# Surrogate-model predictions for known or invented materials

Compound & Functional & Remark & Result \\
\hline
junction between Ge1−xSnx (x = 0.03125) and Si1−xGex (x = 0.46875) (substrate: Si0.75Ge0.25(001)) & ML-HSE06 + spin-orbit coupling & this method failed a lab check & electron barrier from the first layer into the second -0.19 eV \\
Ir3Au–a-Al2O3 interface, with 4.5 O/nm² at the interface & ML-r²SCAN & a learned potential made the glass; this method failed a lab check & effective work function 6.01 eV \\